Estimated by a model fitted to DFT

compound, method, remark, work of separation W_sep [J/m^2]
P4/mmm TiAl(101) on Pmmn Cu3Al(001), ML-r²SCAN+rVV10, -, 3.36
orthorhombic Cu₃Ge(001)/rock-salt ErAs(100) junction, ML-r²SCAN+rVV10, -, 1.71
hexagonal Li₃As(0001)/antifluorite Na₂Te(111) junction, ML-r²SCAN+rVV10, -, 0.44
orthorhombic VB(010)/hexagonal Tb(0001) junction, ML-r²SCAN+rVV10, -, 3.9
orthorhombic Cu₂SnTe₃(010)/hexagonal Ti(10-10) junction, ML-r²SCAN+rVV10, -, 2.76
Pm-3m YbPd(111) on Pm-3m LaPd3(100), ML-r²SCAN+rVV10, -, 2.98
cubic LaCd(110)/hexagonal Zr₅Si₃(10-10) junction, ML-r²SCAN+rVV10, -, 2.55
rhombohedral Ti₅Al₂C₃(0001)/perovskite YScO₃(001) junction, ML-r²SCAN+rVV10, this method failed a lab check: work of separation, 2.56
cubic RuAl(111)/hexagonal Zr(0001) junction, ML-r²SCAN+rVV10, -, 5.4
V(110) on MoO3(100) (molybdite structure), ML-r²SCAN+rVV10, this method failed a lab check: a work of adhesion's change between two substrates, 4.15
cubic LaPd₃(110)/α2-Ti₃Al(20-21) junction, ML-r²SCAN+rVV10, -, 3.81
tetragonal CdZnTe₂(001) [zincblende (100)]/cubic PbSe(100) junction, ML-r²SCAN+rVV10, -, 0.57